Estimated by a model fitted to DFT

α-Al2O3 in R-3c, F on O's site next to Mn on Al's site | ML-predicted HSE06 hybrid DFT (remark: shallow levels aren't counted) | transition level below conduction band (+1/0) 5.19 eV
monoclinic HfO₂ in P2₁/c, Hf–Zr complex (Hfᵢ–Zr_Hf) | surrogate HSE06 hybrid DFT (remark: shallow levels aren't counted) | transition level below conduction band (-1/-2) 0.23 eV
Si-I, Pt–Ag complex (Pt_Si–Ag_Si) | ML-estimated HSE06 hybrid DFT (remark: shallow levels aren't counted) | transition level below conduction band (+1/0) 0.84 eV
wurtzite GaN in P63mc, Cu on Ga's site next to Sn on Ga's site | ML-predicted HSE06 hybrid DFT (remark: shallow levels aren't counted) | transition level below conduction band (0/-1) 1.86 eV